# Properties predicted by machine learning for real and hypothetical materials (not first-principles results)

ML-r2SCAN+rVV10 run on Al(111) on Si-ended W5Si3(110) (W5Si3 structure) (remark: this method failed a lab check) finished: work of separation (WoS) = 2.31 J m⁻²
ML-r2SCAN with HSE06 band edges run on Al2MgC2 (space group P-3m1), P(C) defect, in the growth that favours it most (remark: further charges may be stable) finished: energy of defect formation with the Fermi level at the gap centre = 1.91 eV
ML-r2SCAN on a learned potential's paths run on HgAg2GeTeS3 (space group P1), Ag vacancy diffusion, ion charge: 1, path: the easiest finished: migration barrier = 0.39 eV
ML-r2SCAN+rVV10 with HSE06 band edges run on ML BiOCl on a Ni (111) electrode (remark: this method failed a lab check) finished: electron injection barrier = -0.33 eV
ML-DFT-r2SCAN run on Ca2Li3PN4 (001) surface (space group P21), from the bulk band edges finished: ionisation energy = 2.54 eV
ML-DFT-r2SCAN run on BaNi2Si (space group P63/mmc), neutral Ba vacancy, Ba-rich finished: energy of formation = 2.75 eV
ML-r2SCAN+rVV10 run on Hf–As–Sb–Te glass (19 at.% Hf, 44 at.% As, 18 at.% Sb and 19 at.% Te) (remark: a learned potential made the glass) finished: formation energy = -0.31 eV atom⁻¹
ML-DFT-r2SCAN run on Sn3La6O2 (space group Cmmm) finished: K0 = 61 GPa